Surrogate-model predictions

ML-HSE06 gives Ba replacing a Hf atom paired with C on the Hf site in monoclinic HfO2 (remark: shallow levels aren't counted) a -4/-6 level, VBM-referenced of 5.55 eV.
estimated r2SCAN predicts that C atom at an interstitial site [+4] in θ-Al2O3 has a rate-limiting migration barrier of 1.68 eV.
estimated HSE06 predicts that the 1NN complex of the O vacancy with As occupying one O site in cubic Y2O3 (space group Ia-3) has a binding energy (positive if they attract) (between neutral defects) of 2.39 eV.
ML-estimated HSE06 gives the I_O-Ti_Zn complex in wurtzite ZnO a neutral binding energy of -0.31 eV.
ML-HSE06 predicts that I on interstitial sites in the -1 charge state in litharge-type SnO has a migration barrier of 0.39 eV.
estimated r2SCAN predicts that Ti(i)^+1 in GaSb (space group F-43m) (zinc-blende) has a long-range migration barrier of 1.34 eV.
ML-HSE06 predicts that Sb at a Si site next to an extra, interstitial Be atom in silicon has a neutral binding energy of 0.37 eV.
estimated HSE06 predicts that Ca replacing a Mg atom paired with a C atom at an interstitial site in rock-salt MgO has a neutral binding energy of 0.29 eV.
surrogate HSE06 gives an Ag_Ga substitution paired with gallium substituting for nitrogen in wurtzite GaN (space group P63mc) a fixed-charge binding energy (q = +4) of 4.45 eV.
estimated r2SCAN gives interstitial Sc in the +3 charge state in α-quartz SiO2 a migration enthalpy of 0.48 eV.
surrogate HSE06 gives Mg on the Ga sublattice and Fe at an interstitial site side by side in β-Ga2O3 a neutral-state association energy of 3.61 eV.
ML-estimated HSE06 predicts that indium hopping via vacancies in SiC (space group F-43m) (3C, on C's site, paired with a vacancy of C, charge 0) has a rate-limiting migration barrier of 6.55 eV.
ML-estimated HSE06 predicts that the nearest-neighbour pair of the C_Zr substitutional defect and a single Br atom replacing O in ZrSiO4 (space group I41/amd) (remark: shallow levels aren't counted) has a -1/-3 level, VBM-referenced of 5.2 eV.
ML-predicted HSE06 predicts that F on O's site next to interstitial Mn in bixbyite Sc2O3 has a pair binding energy (F_O(+1) + Mn_i(-1) → F_O–Mn_i(0)) of 0.75 eV.
surrogate HSE06 gives the nearest-neighbour configuration of Cu on the Zr sublattice and Na substituting for Zr in m-ZrO2 (remark: shallow levels aren't counted) a depth of the -5/-6 level below the CBM of 1.43 eV.
ML-HSE06 predicts that the Al_In-C_i pair in bixbyite In2O3 (remark: shallow levels aren't counted) has a +2/+1 level relative to the VBM of 2.49 eV.
surrogate HSE06 predicts that Br substituting for N next to substitutional Cd on the Al site in wurtzite AlN has a binding energy (positive if they attract) (Br_N(+2) + Cd_Al(-1) → Br_N–Cd_Al(+1)) of 1.48 eV.
ML-predicted HSE06 gives a complex of a single As atom replacing O and one Sb atom in place of a host In atom at nearest-neighbour separation in crystalline InGaZnO4, with Ga and Zn ordered in rows (remark: shallow levels aren't counted) a transition level above valence band (+2/+1) of 1.29 eV.
ML-predicted HSE06 gives Ti on Si's site next to Zr on Si's site in beta-Si3N4 (space group P63/m) (remark: shallow levels aren't counted) a E_C − ε(-2/-3) of 0.26 eV.
estimated HSE06 gives the Ge_Si-N_O pair in orthorhombic Si2N2O a pair binding energy at total charge +2 of 0.19 eV.
ML-HSE06 predicts that the nearest-neighbour configuration of a single C vacancy and Sb occupying one C site in diamond has a binding energy (positive if they attract) (Fermi level at mid-gap) of 9.46 eV.
estimated HSE06 predicts that substitutional Si on the Ti sublattice paired with a Ni interstitial in rutile TiO2 has a binding energy (positive if they attract) (Si_Ti(0) + Ni_i(+2) → Si_Ti–Ni_i(+2)) of 0.32 eV.
surrogate HSE predicts that Ag on B's site next to interstitial vanadium (V, which isn't a vacancy) in BN (space group F-43m) (remark: shallow levels aren't counted) has a transition level above valence band (0/-1) of 4.02 eV.
ML-estimated HSE06 gives the Al_Ge-Be_Ge complex in alpha-quartz GeO2 a binding energy of the neutral pair of 1.2 eV.